| crystal | space group | case | functional | remark | result |
|---|---|---|---|---|---|
| amorphous La83Si17 oxide | - | - | ML-DFT-r2SCAN | a learned potential made the glass | static relative permittivity 22.9 |
| Ag2Sn3 | P63/mmc | neutral Sn vacancy, Sn-rich | ML-r²SCAN+rVV10 | - | defect formation enthalpy ΔH$_{f}$ 0.52 eV |
| P-31m BaSb2O6(11-20) on Cm B4C(010) | - | - | ML-r²SCAN+rVV10 with HSE06 band edges | - | barrier height for holes going from BaSb$_{2}$O$_{6}$ to B$_{4}$C -2.80 eV |
| Ga$_{0.3125}$In$_{0.6875}$As/In$_{0.125}$Al$_{0.8125}$Ga$_{0.0625}$As$_{0.5}$Sb$_{0.5}$ heterostructure on InAs(110) | - | - | ML-HSE06 + SOC | this method failed a lab check | barrier height for electrons going from In$_{0.6875}$Ga$_{0.3125}$As to In$_{0.125}$Al$_{0.8125}$Ga$_{0.0625}$As$_{0.5}$Sb$_{0.5}$ 1.27 eV |
| PbSn$_{0.25}$Zr$_{0.75}$O$_{3}$/SrTi$_{0.25}$Zr$_{0.75}$O$_{3}$ heterostructure on LaScO$_{3}$(001) | - | - | an ML model of a dielectric-dependent hybrid + SOC | this method failed a lab check | barrier height for electrons going from PbZr$_{0.75}$Sn$_{0.25}$O$_{3}$ to SrZr$_{0.75}$Ti$_{0.25}$O$_{3}$ 0.35 eV |
| CaGe2S5 | Cmce | - | ML-DFT-HSE06 | - | clamped-ion dielectric permittivity ε(∞) 5.06 |
| interface between Ta$_{3}$Al and a-SiO$_{2}$ | - | - | ML-DFT-r2SCAN | a learned potential made the glass; this method failed a lab check | effective work function (EWF) 4.01 eV |
| (331) Cs$_{2}$LiTlF$_{6}$ surface | Fm-3m | - | ML-DFT-r2SCAN | - | specific surface energy 0.31 J m⁻² |
| Bi(01-12)–ML PtS$_{2}$ interface | - | - | ML-r²SCAN+rVV10 | - | energy per unit area to separate the interface into unrelaxed slabs 0.38 J m⁻² |
| GePdSc4 | Cmcm | - | ML-DFT-r2SCAN | - | electrical resistivity at 300 K 115 μΩ cm |
| Pmn21 Cu2HgSiS4(010) on Fm-3m PbS(110) | - | - | ML-r²SCAN+rVV10 with HSE06 band edges | - | barrier height for holes going from Cu$_{2}$HgSiS$_{4}$ to PbS -0.76 eV |
| P$_{2}$Se | P-3m1 | - | ML-DFT-HSE06 | - | estimated energy band gap 0.06 eV |
| amorphous W$_{55}$Ga$_{21}$S$_{24}$ (at.%) | - | - | ML-r²SCAN+rVV10 | a learned potential made the glass | formation energy relative to the pure elements 0.04 eV/atom |
| YInO$_{3}$ | Pnma | neutral O-site vacancy, at the O-rich extreme | ML-r²SCAN+U | - | defect formation enthalpy ΔH$_{f}$ 4.95 eV |
| KTlCuWO6 | P21/m | - | ML-DFT-HSE06 | - | estimated energy band gap 3.02 eV |
| CuPtCrO$_{4}$ | P4$_{1}$22 | - | ML-r²SCAN+U | without LO-TO splitting | ω$_{max}$(Γ) 656 cm^-1 |